ML-r2SCAN gives the ZrPdAs(001) surface (Pmmn, no. 59) a specific surface energy of 1.4 J m⁻².
ML-r2SCAN+rVV10 gives the Na2MgPo2(100) surface (Ibam, no. 72) a specific surface energy of 0.3 J m⁻².